Q: What does ML-r2SCAN+U and HSE06 give for CoAlF6 [P-1]?
A: The ε$_s$ is 6.33.

Q: What does ML-PBEsol+U give for Rh$_3$PaSrBa$_2$O$_{10}$ [Fm-3m, cubic]?
A: The ε$_s$ is 21.3.

Task: estimate the ML-r2SCAN and r2SCAN+rVV10 result for VCu$_3$Te$_4$ [P-43m, cubic].
Answer: ε$_s$ 11.2

Q: What does ML-r2SCAN0 give for Ga$_3$AlSr$_2$Ba$_4$O$_{12}$ [C2/c, monoclinic]?
A: The ε$_s$ is 14.3.

Task: estimate the ML-r2SCAN+U result for VSb$_3$O$_{10}$ [P2$_1$/c, monoclinic].
Answer: ε$_s$ 22.8

Task: estimate the ML-r2SCAN and r2SCAN+rVV10 result for GaLiTe$_2$ [I4/mcm, tetragonal].
Answer: ε$_s$ 15.0

Task: estimate the ML-r2SCAN+rVV10 and HSE06 result for CsEuBr3 [Pnma].
Answer: ε$_s$ 6.9

Task: estimate the ML-r2SCAN meta-GGA result for BaTm2O4 [Pnma].
Answer: ε$_s$ 17.2

Q: What does ML-r2SCAN meta-GGA give for Li$_2$Na$_3$Cl$_5$O$_{20}$ [Aem2, orthorhombic]?
A: The ε$_s$ is 5.28.

Q: What does ML-r2SCAN+U and HSE06 give for MnSrF$_6$ [R-3, rhombohedral]?
A: The ε$_s$ is 5.86.

Q: What does ML-r2SCAN and HSE06 give for Bi$_6$B$_2$S$_9$O$_3$ [P2$_1$/m, monoclinic]?
A: The ε$_s$ is 48.7.

Q: What does ML-r2SCAN+U and HSE06 give for MnFr$_2$F$_6$ [Fm-3m, cubic]?
A: The ε$_s$ is 5.19.

Q: What does ML-r2SCAN meta-GGA give for V$_3$Mn$_4$TaO$_{24}$ [P-1, triclinic]?
A: The ε$_s$ is 15.2.

Task: estimate the ML-HSE06 hybrid DFT result for SnCaDy$_2$O$_6$ [P2$_1$/c, monoclinic].
Answer: ε$_s$ 19.2

Q: What does ML-r2SCAN+U and HSE06 give for NbTiNa$_2$Cs$_4$F$_{12}$ [Cmcm, orthorhombic]?
A: The ε$_s$ is 7.4.

Task: estimate the ML-r2SCAN meta-GGA result for Ta$_4$ScLaNa$_2$O$_{14}$ [P2$_1$/m, monoclinic].
Answer: ε$_s$ 62.1

Q: What does ML-r2SCANh give for Ba7W4O19 [C2/m]?
A: The ε$_s$ is 38.0.

Task: estimate the ML-r2SCAN meta-GGA result for monazite-type ThSiO$_4$.
Answer: ε$_s$ 17.3

Task: estimate the ML-r2SCAN+U and HSE06 result for BaSr3Bi2Fe2O12 [P1].
Answer: ε$_s$ 25.9

Task: estimate the ML-r2SCAN0 result for V$_2$Ra$_3$O$_8$ [Cmce, orthorhombic].
Answer: ε$_s$ 13.0

Q: What does ML-r2SCANh give for Sr$_2$Rb$_3$SbO$_6$ [C2/m, monoclinic]?
A: The ε$_s$ is 10.6.

Task: estimate the ML-r2SCAN+U+rVV10, with HSE06's ε∞ result for CaCu$_2$O$_3$ [Pmmn, orthorhombic].
Answer: ε$_s$ 11.3

Task: estimate the ML-r2SCAN meta-GGA result for Y$_2$Mg$_3$O$_6$ [Pmc2$_1$, orthorhombic].
Answer: ε$_s$ 17.3

Q: What does ML-r2SCAN meta-GGA give for MgKCl$_3$ [P4/mbm, tetragonal]?
A: The ε$_s$ is 10.0.